Neural-network predictions for materials that may not exist

When BiN2Nb3 in P6_3/mmc is calculated with ML-PBEsol, the resistivity at 300 K is 48 μΩ cm.
We ran ML-r2SCAN on Sc6Te2S in C2/m and found that its resistivity at 300 K is 78 μΩ cm.
We ran ML-PBEsol+SOC on B2CoMo2 in P4/mbm and found that its resistivity at 300 K is 35 μΩ cm.
When Ca3La in Fm-3m is calculated with ML-r2SCAN, the resistivity at 300 K is 54 μΩ cm.
When 1T-chromium disulfide is calculated with ML-PBEsol+SOC, the resistivity at 300 K is 65 μΩ cm.
When Sc3SeSi2 in Immm is calculated with ML-r2SCAN, the resistivity at 300 K is 23 μΩ cm.
We ran ML-PBEsol+SOC on Ag5Sb5Sn2Zn3 in P6_3mc and found that its resistivity at 300 K is 69 μΩ cm.
When MgPtSi in F-43m is calculated with ML-r2SCAN, the resistivity at 300 K is 11 μΩ cm.
When Ru2Se3Te9Ti6 in Pnma is calculated with ML-r2SCAN, the resistivity at 300 K is 236 μΩ cm.
When YHf2Si6 in P6/mmm is calculated with ML-r2SCAN, the resistivity at 300 K is 20 μΩ cm.
When BaBi3 in Pm-3m is calculated with ML-PBEsol+SOC, the resistivity at 300 K is 53 μΩ cm.
When Ga4Bi3As in R3m is calculated with ML-PBEsol, the resistivity at 300 K is 50 μΩ cm.